Estimates from a network trained on simulations for materials that may not exist (not first-principles results):

Task: estimate the ML-r2SCAN meta-GGA result for LaPd5Si3 (space group #164).
Answer: reflectivity (633 nm) 54.7 %

Task: estimate the ML-r2SCAN+rVV10 result for I4/mmm TiAl3(001) on I4/mmm La2O2Te(103), fit 3.
Answer: potential step due to the interface dipole 1.69 eV